Surrogate-model predictions

4H-SiC, F incorporated on the C sublattice next to Ge incorporated on the C sublattice; ML-predicted HSE06 hybrid DFT; complex binding energy (n-type limit, EF = Ec, isolated defects minus complex) 1.2 eV